Formula & Functional & Remark & Electron barrier [eV] \\
\hline
VNi$_{3}$–BP (001) interface & ML-r²SCAN with HSE06 band edges & this method failed a lab check & 1.25 \\
HfOs–H-terminated diamond (001) interface & ML-r²SCAN with HSE06 band edges & this method failed a lab check & 4.44 \\
Zr$_{3}$Ir–c-BN (001) interface & ML-r²SCAN with HSE06 band edges & this method failed a lab check & 3.50 \\
CaBi$_{2}$–ZnO (0001) interface & ML-r²SCAN with HSE06 band edges & this method failed a lab check & -0.41 \\
TaIr3 on InAlAs2(110) & ML-r²SCAN with HSE06 band edges & this method failed a lab check & 0.49 \\
YZn12 on SiGe(001) & ML-r²SCAN with HSE06 band edges & this method failed a lab check & 0.51 \\
PtAl$_{2}$–H-terminated diamond (001) interface & ML-r²SCAN with HSE06 band edges & this method failed a lab check & 4.85 \\
ScB$_{12}$–InGaP$_{2}$ (001) interface & ML-r²SCAN with HSE06 band edges & this method failed a lab check & 0.54 \\
LaPb$_{3}$–AlSb (001) interface & ML-r²SCAN with HSE06 band edges & this method failed a lab check & 0.66 \\
ReO$_{3}$–CdZnTe$_{2}$ (001) interface & ML-r²SCAN with HSE06 band edges & this method failed a lab check & 1.23 \\
TaNi2Ga on Ge(111) & ML-r²SCAN with HSE06 band edges & this method failed a lab check & 0.54 \\
HfIr3 on In2AsP(001) & ML-r²SCAN with HSE06 band edges & this method failed a lab check & 0.02 \\
TiIr$_{3}$–InP (110) interface & ML-r²SCAN with HSE06 band edges & this method failed a lab check & 0.36 \\
Pt$_{7}$Cu–GaAs (001) interface & ML-r²SCAN with HSE06 band edges & this method failed a lab check & 0.70 \\
PdPb$_{2}$–AlGaAs$_{2}$ (001) interface & ML-r²SCAN with HSE06 band edges & this method failed a lab check & 1.09 \\
Nb3Pb on CdSe(000-1) & ML-r²SCAN with HSE06 band edges & this method failed a lab check & 0.22 \\